Surrogate-model predictions

With estimated hybrid DFT (HSE06), we obtain for a defect pair of As incorporated on the O sublattice and Zr incorporated on the Si sublattice in α-quartz silicon(IV) oxide an E_b for As_O (q = -1) + Zr_Si (q = 0) ⇌ (As_O–Zr_Si) (q = -1) (isolated defects minus complex) of 0.46 eV.
With ML-hybrid DFT (HSE06), we obtain for a defect pair of Fe incorporated on the Ga sublattice and interstitial Ga in wurtzite gallium mononitride [P6_3mc, no. 186] an E_b for neutral defects (isolated defects minus complex) of 2.39 eV.
Calculations on Fe on Ge's site next to interstitial H in alpha-quartz GeO2 [P3121] with ML-hybrid DFT (HSE06) yield an E_b for Fe_Ge (q = 0) + H_i (q = +1) ⇌ (Fe_Ge–H_i) (q = +1) (isolated defects minus complex) of 0.32 eV.
With ML-predicted hybrid DFT (HSE06), we obtain for a defect pair of Mo incorporated on the Hf sublattice and Sr incorporated on the Hf sublattice in baddeleyite-type hafnium(IV) oxide an E_b for neutral defects (isolated defects minus complex) of 4.6 eV.
Calculations on a defect pair of Nb incorporated on the Ti sublattice and Se incorporated on the O sublattice in rutile titanium(IV) oxide with ML-estimated hybrid DFT (HSE06) yield an E_b for Nb_Ti (q = +1) + Se_O (q = 0) ⇌ (Nb_Ti–Se_O) (q = +1) (isolated defects minus complex) of -0.07 eV.
Calculations on a defect pair of a monovacancy and the Ni interstitial in diamond cubic elemental silicon with ML-hybrid DFT (HSE06) yield an E_b for Va_Si (q = +1) + Ni_i (q = 0) ⇌ (Va_Si–Ni_i) (q = +1) (isolated defects minus complex) of 1.3 eV.
Calculations on a defect pair of Sn incorporated on the La sublattice and the C interstitial in rhombohedral lanthanum aluminium oxide [R-3c, no. 167] with estimated hybrid DFT (HSE06) yield an E_b for Sn_La (q = +1) + C_i (q = 0) ⇌ (Sn_La–C_i) (q = +1) (isolated defects minus complex) of 1.35 eV.
Calculations on Be on Si's site next to interstitial N in 4H-SiC [P63mc] with ML-estimated hybrid DFT (HSE06) yield an E_b for Be_Si (q = -1) + N_i (q = 0) ⇌ (Be_Si–N_i) (q = -1) (isolated defects minus complex) of 2.4 eV.
With surrogate hybrid DFT (HSE06), we obtain for Sc on Al's site next to interstitial H in zinc-blende AlAs [F-43m] an E_b for E_F at midgap (isolated defects minus complex) of 0.28 eV.
With ML-predicted hybrid DFT (HSE06), we obtain for a defect pair of Na incorporated on the Zn sublattice and the vanadium interstitial in wurtzite zinc monoxide an E_b for Na_Zn (q = -1) + vanadium_i (q = +2) ⇌ (Na_Zn–vanadium_i) (q = +1) (isolated defects minus complex) of 1.34 eV.
With ML-estimated hybrid DFT (HSE06), we obtain for N on S's site next to interstitial Cl in 2H-MoS2 [P63/mmc] an E_b for N_S (q = -1) + Cl_i (q = +1) ⇌ (N_S–Cl_i) (q = 0) (isolated defects minus complex) of 1.54 eV.
With estimated hybrid DFT (HSE06), we obtain for a defect pair of Al incorporated on the Hf sublattice and Cu incorporated on the Hf sublattice in ordered Hf0.5Zr0.5O2 [Pc, no. 7] (ordered alloy) an E_b for E_F at midgap (isolated defects minus complex) of 0.21 eV.
Calculations on a defect pair of Si incorporated on the N sublattice and the O interstitial in w-aluminium nitride with ML-estimated hybrid DFT (HSE06) yield an E_b for Si_N (q = -1) + O_i (q = 0) ⇌ (Si_N–O_i) (q = -1) (isolated defects minus complex) of 1.74 eV.
Calculations on a defect pair of As incorporated on the Si sublattice and Sc incorporated on the Ge sublattice in zinc-blende Si0.5Ge0.5 (ordered alloy) with surrogate hybrid DFT (HSE06) yield an E_b for As_Si (q = +1) + Sc_Ge (q = -1) ⇌ (As_Si–Sc_Ge) (q = 0) (isolated defects minus complex) of 0.8 eV.
With estimated hybrid DFT (HSE06), we obtain for a defect pair of Cd incorporated on the La sublattice and Ge incorporated on the La sublattice in hexagonal lanthanum sesquioxide an E_b for Cd_La (q = -1) + Ge_La (q = -1) ⇌ (Cd_La–Ge_La) (q = -2) (isolated defects minus complex) of 0.19 eV.
With estimated hybrid DFT (HSE06), we obtain for a defect pair of the Co interstitial and the Li interstitial in zinc-blende ZnSe an E_b for E_F at midgap (isolated defects minus complex) of -0.26 eV.
Calculations on a defect pair of Li incorporated on the Si sublattice and Mg incorporated on the Si sublattice in beta-trisilicon tetranitride [P6_3/m, no. 176] with ML-predicted hybrid DFT (HSE06) yield an E_b for E_F at the CBM (isolated defects minus complex) of -2.65 eV.
With estimated hybrid DFT (HSE06), we obtain for a defect pair of Ta incorporated on the In sublattice and a vacant Ga site in indium gallium zinc oxide (InGaZnO4) [P2/m, no. 10] (ordered alloy) an E_b for Ta_In (q = +2) + Va_Ga (q = -2) ⇌ (Ta_In–Va_Ga) (q = 0) (isolated defects minus complex) of 1.68 eV.
Calculations on a defect pair of As incorporated on the O sublattice and Cu incorporated on the Al sublattice in alpha-aluminum(III) oxide [R-3c, no. 167] with ML-estimated hybrid DFT (HSE06) yield an E_b for As_O (q = +3) + Cu_Al (q = 0) ⇌ (As_O–Cu_Al) (q = +3) (isolated defects minus complex) of 3.73 eV.
Calculations on a defect pair of Li incorporated on the In sublattice and O incorporated on the P sublattice in zinc-blende indium monophosphide with surrogate hybrid DFT (HSE06) yield an E_b for Li_In (q = -1) + O_P (q = +1) ⇌ (Li_In–O_P) (q = 0) (isolated defects minus complex) of 1.17 eV.
With ML-hybrid DFT (HSE06), we obtain for C on Ga's site next to S on O's site in beta-Ga2O3 [C2/m] an E_b for C_Ga (q = +1) + S_O (q = 0) ⇌ (C_Ga–S_O) (q = +1) (isolated defects minus complex) of 1.08 eV.
Calculations on a defect pair of Zr incorporated on the B sublattice and a vacant B site in h-boron nitride [P6_3/mmc, no. 194] with surrogate hybrid DFT (HSE06) yield an E_b for Zr_B (q = +1) + Va_B (q = 0) ⇌ (Zr_B–Va_B) (q = +1) (isolated defects minus complex) of 3.26 eV.
With surrogate hybrid DFT (HSE06), we obtain for a defect pair of C incorporated on the Sn sublattice and Ga incorporated on the Sn sublattice in rutile tin(IV) oxide an E_b for C_Sn (q = 0) + Ga_Sn (q = 0) ⇌ (C_Sn–Ga_Sn) (q = 0) (isolated defects minus complex) of 0.9 eV.
With ML-predicted hybrid DFT (HSE06), we obtain for a defect pair of Mg incorporated on the Zr sublattice and the Mn interstitial in m-zirconium(IV) oxide an E_b for Mg_Zr (q = -2) + Mn_i (q = +2) ⇌ (Mg_Zr–Mn_i) (q = 0) (isolated defects minus complex) of 1.71 eV.
Calculations on a defect pair of a substitutional Cd impurity and the Mn interstitial in diamond (carbon) with ML-hybrid DFT (HSE06) yield an E_b for neutral defects (isolated defects minus complex) of 6.51 eV.
Calculations on a defect pair of the K interstitial and the vanadium interstitial in alpha-germanium with ML-estimated hybrid DFT (HSE06) yield an E_b for K_i (q = +1) + vanadium_i (q = +1) ⇌ (K_i–vanadium_i) (q = +2) (isolated defects minus complex) of 0.07 eV.